Properties predicted by machine learning for materials that may not exist.

[ML-r²SCAN] Ba2IrO6 [P63mc]: predicted band gap = 0.00 eV
[ML-HSE] UMg₂Li₂S₆ [C2/m]: predicted band gap = 2.24 eV
[ML-HSE06+D3] GaCu₂NaSe₄ [I4̄]: predicted band gap = 0.00 eV
[ML-r²SCAN+U] Al₄MgO₉ [P4/n]: bulk modulus = 131 GPa